Estimates, from a fitted model

For each compound: ML-estimated bulk modulus K [GPa]; ML-estimated Debye temperature θ_D [kelvins]
Gd11Nb3O24 is 130, 418
GaH is 24, 291
Ba2FeCu3O7 is 100, 327
In2Hf2O7 is 200, 461
FeBi is 58, 202
Ni3Ag2S2 is 100, 264
Sc12Bi5TeP3S3 is 77, 287
RbEu(NiAs)4 is 48, 206
CoB2 is 260, 801
Sc6N5 [C2/m] is 190, 752
PO2F (phosphenic fluoride) is 15, 273
SeH10O8 is 18, 314
Ca(TeO3)2 is 80, 351
Cr2PbO4 is 130, 345
LiGaH4 (lithium gallium hydride) is 10, 294
Sr2ZnAs2 is 48, 272
EuW0.3Mo0.7O4 is 90, 341
CrPd3 is 170, 310
FeP2Se6 [C2/m] is 25, 173
MgN2 is 90, 573
Ca5P3O11.73F1.27H0.025 is 90, 546
N3S2 is 10, 205
Cs2Te3 is 13, 122
Al12C11Ge2 is 170, 748